Rough figures, taken from calculations and perturbed at random

approximate HSE06 predicts that substitutional F on the O sublattice next to N on the O site in quartz-type GeO2 (remark: the host may rearrange around F_O–N_O(+3); F_O–N_O(+3) may not be converged; the host may rearrange around N_O(+2)) has a binding energy (positive if they attract) (F_O(+1) + N_O(+2) → F_O–N_O(+3)) of -0.54 eV. approximate HSE06 gives germanium on the zirconium site beside aluminum on the zirconium site in m-ZrO2 a pair binding energy (Al_Zr(-1) + Ge_Zr(0) → Al_Zr–Ge_Zr(-1)) of 0.18 eV. approximate HSE06 gives Sc at a site normally held by Si directly beside the O-on-C substitution in 4H-SiC a binding energy (attraction positive) for O_C(+2) + Sc_Si(-1) → O_C–Sc_Si(+1) of 2.52 eV. approximate HSE06 gives F on N's site next to P on N's site in wurtzite GaN a binding energy at E_F = the valence band's top of -0.55 eV. approximate HSE06 predicts that Al in place of one Ga atom paired with Hf at an In site in InGaZnO4 (P2/m) (an ordered alloy) has a neutral binding energy of 0.18 eV. approximate HSE06 predicts that a complex of nitrogen on the oxygen site and yttrium on the hafnium site in Hf0.5Zr0.5O2 in hafnia's polar orthorhombic form, with Hf and Zr in alternate (001) planes has an equilibrium binding energy at the conduction band's bottom of -0.3 eV. approximate HSE06 gives the Si-on-Al substitution directly beside an empty O lattice site in α-Al2O3 (R-3c) (remark: Si_Al–v_O(-3) can rearrange into a lower defect; Si_Al–v_O can rearrange into a lower defect; some electrons of Si_Al(-3) may be the host's own) a binding energy for Si_Al(-3) + v_O(0) → Si_Al–v_O(-3) of 2.82 eV. approximate HSE06 gives a complex of one Y atom in place of a host Hf atom and a single Si atom replacing Hf at nearest-neighbour separation in polar orthorhombic HfO2 (Pca21) a neutral binding energy of 0.75 eV.